compound & method & remark & static dielectric constant ε_0 \\
\hline
amorphous Zr52Si48 oxynitride with 76% N & ML-DFT (r2SCAN) & a learned potential made the glass & 19.0 \\